Surrogate-model predictions

- h-BN (P6_3/mmc, No. 194), vanadium in an interstitial position paired with C incorporated on the N sublattice: surrogate hybrid DFT (HSE06) binding energy (positive if they attract) (C_N(-1) + vanadium_i(0) → C_N–vanadium_i(-1)) 0.91 eV
- α-Al2O3, Mn in an interstitial position paired with B incorporated on the Al sublattice: surrogate hybrid DFT (HSE06) binding energy (positive if they attract) (B_Al(0) + Mn_i(+2) → B_Al–Mn_i(+2)) 1.3 eV
- monoclinic HfO2 (P21/c), N on O's site next to N on O's site: ML-estimated hybrid DFT (HSE06) binding energy (positive if they attract) (between neutral defects) 1.63 eV
- wurtzite AlN (P63mc), Ca on Al's site next to Ta on Al's site: estimated hybrid DFT (HSE06) binding energy (positive if they attract) (Ca_Al(-1) + Ta_Al(+2) → Ca_Al–Ta_Al(+1)) 1.21 eV
- Si, vanadium in an interstitial position paired with S on a lattice site: surrogate hybrid DFT (HSE06) binding energy (positive if they attract) (S_Si(+1) + vanadium_i(+1) → S_Si–vanadium_i(+2)) 0.74 eV
- monoclinic ZrO2 (P21/c), Mg on Zr's site next to interstitial Cl: ML-estimated hybrid DFT (HSE06) binding energy (positive if they attract) (Mg_Zr(0) + Cl_i(+1) → Mg_Zr–Cl_i(+1)) 1.28 eV
- HfZrO4 (Pc), Ta on Hf's site next to interstitial N, an ordered alloy: ML-hybrid DFT (HSE06) binding energy (positive if they attract) (Ta_Hf(+1) + N_i(+2) → Ta_Hf–N_i(+3)) -0.21 eV
- alpha-quartz SiO2 (P3_221, No. 154), Cu in an interstitial position paired with B incorporated on the Si sublattice: ML-estimated hybrid DFT (HSE06) binding energy (positive if they attract) (B_Si(0) + Cu_i(+1) → B_Si–Cu_i(+1)) 2.52 eV
- molybdenite (MoS2) (P6_3/mmc, No. 194), S vacancy paired with Hf incorporated on the Mo sublattice: ML-hybrid DFT (HSE06) binding energy (positive if they attract) (between neutral defects) 0.39 eV
- GaAs, Li incorporated on the Ga sublattice paired with Be incorporated on the Ga sublattice: surrogate hybrid DFT (HSE06) binding energy (positive if they attract) (Be_Ga(-1) + Li_Ga(-2) → Be_Ga–Li_Ga(-3)) -0.61 eV
- ZnO, C in an interstitial position paired with Si incorporated on the Zn sublattice: estimated hybrid DFT (HSE06) binding energy (positive if they attract) (Si_Zn(+2) + C_i(+1) → Si_Zn–C_i(+3)) -0.98 eV
- hexagonal La2O3 (P-3m1, No. 164), Sn incorporated on the La sublattice paired with Si incorporated on the La sublattice: ML-hybrid DFT (HSE06) binding energy (positive if they attract) (Si_La(-1) + Sn_La(-1) → Si_La–Sn_La(-2)) 0.52 eV
- GaN, Te incorporated on the N sublattice paired with Sc incorporated on the Ga sublattice: ML-estimated hybrid DFT (HSE06) binding energy (positive if they attract) (Fermi level at the valence band's top) 0.23 eV
- β-Ga2O3 (C2/m), As on O's site next to Hf on Ga's site: estimated hybrid DFT (HSE06) binding energy (positive if they attract) (As_O(+3) + Hf_Ga(+1) → As_O–Hf_Ga(+4)) -1.33 eV
- cubic Y2O3, Li incorporated on the Y sublattice paired with Li incorporated on the Y sublattice: estimated hybrid DFT (HSE06) binding energy (positive if they attract) (between neutral defects) 1.88 eV
- rhombohedral LaAlO3 (R-3c), Zn on La's site next to Zr on La's site: surrogate hybrid DFT (HSE06) binding energy (positive if they attract) (Zn_La(-2) + Zr_La(0) → Zn_La–Zr_La(-2)) 0.54 eV